Estimates for ideal, clean interfaces

Nb2C(100)/YCu5(10-10) junction
functional: ML-estimated r2SCAN+rVV10
work of separation: 3.46 J/m²

β-Co(110)/monoclinic MoO2(100) junction
functional: ML-estimated r2SCAN+rVV10
work of separation: 2.14 J/m²